# Estimates from a network trained on simulations for real and hypothetical materials (not calculations)

With ML-r2SCAN+rVV10, we obtain for non-crystalline Te₈₀Ge₁₁Sb₉ (remark: a learned potential made the glass) a formation energy of 0.08 eV/atom.